Output of a DFT surrogate

compound & theory & remark & CBO (In$_{0.9375}$Ga$_{0.0625}$As − Al$_{0.6875}$Ga$_{0.3125}$N) [eV] \\
\hline
Al0.6875Ga0.3125N/In0.9375Ga0.0625As on Al0.625Ga0.375N(0001) & ML-HSE06+SOC & this method failed a lab check & -1.56 \\